P63mc InN(11-20) on Fd-3m Bi2Sn2O7(110); ML-r2SCAN+rVV10 with HSE06 band edges; valence band step from Bi2Sn2O7 to InN: 0.9 eV